Predictions of a model fitted to DFT for real and hypothetical materials (not first-principles results)

compound, method, remark, result
amorphous AlSbTeSe (atomic ratio Al:Sb:Te:Se = 9:8:11:72), ML-r2SCAN+D3, a learned potential made the glass, predicted bandgap without tail states 1.18 eV
amorphous Si65Al29Ti6 oxynitride with 22% N, ML-r²SCAN, a learned potential made the glass, predicted Eg (with band tails) 2.43 eV
amorphous Si25.8Y5.9Al3.1O65.2, ML-r²SCAN, a learned potential made the glass, predicted Eg (with band tails) 4.80 eV
amorphous Ga22.2Al15.9Ti1.6O60.3, ML-HSE, a learned potential made the glass, predicted Eg (with band tails) 4.48 eV